- Mo on diamond(001): ML-r2SCAN interfacial energy 4.1 J m⁻²
- ScSi contact to GaN(000-1): ML-r2SCAN interfacial energy -0.4 J m⁻²
- MgCu<sub>2</sub> contact to AlN(0001): ML-r2SCAN interfacial energy 1.7 J m⁻²
- Ta<sub>3</sub>Au contact to ZnO(000-1): ML-r2SCAN interfacial energy -1.6 J m⁻²
- Ir2Si on InAlP2(110): ML-r2SCAN interfacial energy 0.7 J m⁻²
- AuSn contact to CdSe(0001): ML-r2SCAN interfacial energy 0.5 J m⁻²
- WN contact to Ga<sub>2</sub>AsSb(001): ML-r2SCAN interfacial energy -1.0 J m⁻²
- Mo5Si3 on GaN(000-1): ML-r2SCAN interfacial energy 2.1 J m⁻²